{"formula": "P6_3/mmc Ti2AlN (0001) on top of P2_1/m V2O5 (001)", "xc": "ML-r2SCAN+rVV10 with HSE06 band edges", "remark": "this method failed a lab check", "electron injection barrier [eV]": 0.26}
{"formula": "P4/mmm PdHg (110) on top of F-43m ZnSe (110)", "xc": "ML-r2SCAN+rVV10 with HSE06 band edges", "remark": "this method failed a lab check", "electron injection barrier [eV]": 1.06}